Properties predicted by machine learning for materials that may not exist (not first-principles results)

According to ML-r2SCAN meta-GGA, Hf44AgB90(241) (Cmmm, #65) has an E_surf of 2.87 J/m^2.
According to ML-r2SCAN meta-GGA, Y2Co3 (Immm, #71) has a bulk modulus B0 of 91 GPa.
According to an ML model of the study of a defect (r2SCAN, against HSE06's band edges), interstitial Li (Li_i) in CuGaOS (P21/c, #14) (remark: further charges may be stable) has an E_form (mid-gap Fermi level, growth conditions favoring the defect) of 1.37 eV.
According to ML-r2SCAN meta-GGA, the (102) surface of AgAlTe2 (I-42d) (from the bulk band edges) has an ionization potential (IP) of 5.37 eV.
According to ML-r2SCAN meta-GGA, a neutral Y monovacancy (VY) in Y2Ir2O7 (R3m, #160) (μ_Y at the Y-rich limit) has a formation energy of 9.14 eV.
According to ML-HSE06 hybrid DFT, interstitial H (H_i) in ZnO (P63mc, #186) (remark: further charges may be stable) has a (1+/0) level relative to the valence band maximum of 2.49 eV.
According to ML-r2SCAN with HSE06's shift, amorphous P48Se17Te35 (remark: a learned potential made the glass; this method failed a lab check) has a predicted Tauc optical gap of 0.78 eV.
According to ML-HSE06 hybrid DFT, Mg5Zn2O7 (Cc, #9) has a predicted band gap Eg of 4.15 eV.
At the ML-r2SCAN meta-GGA level, Mn2Co2GeSbRu2(110) (C222, #21) shows a vacuum work function of 4.35 eV.
At the ML-r2SCAN+rVV10 with HSE06 band edges level, 1L platinum diselenide on a palladium ditelluride electrode (remark: this method failed a lab check) shows an electron injection barrier of 0.75 eV.
At the ML-r2SCAN with HSE06's shift level, amorphous Ta0.62La0.38O2.12 (remark: a learned potential made the glass; this method failed a lab check) shows a predicted Tauc optical gap of 4.97 eV.
At the ML-r2SCAN meta-GGA level, HfRh on silicon (001), with segregated Al shows a γ_int of 0.25 J/m^2.
According to ML-r2SCAN meta-GGA, BaCaLa2Rh (P4/mmm, #123) has an E_form of -0.29 eV/atom.
According to ML-r2SCAN meta-GGA, Sc3In3Fe7Co2Cu3Rh16 (P3m1, #156) has a bulk modulus B0 of 192 GPa.
According to ML-r2SCAN+rVV10 with HSE06 band edges, 1L titanium trisulfide on a lead (100) electrode (remark: this method failed a lab check) has an electron injection barrier of 0.20 eV.
According to ML-r2SCAN+rVV10, rhombohedral calcium hexafluoroplatinate (11-20)/orthorhombic Na2PtO2 (001) (remark: this method failed a lab check) has a separation work of 1.15 J/m^2.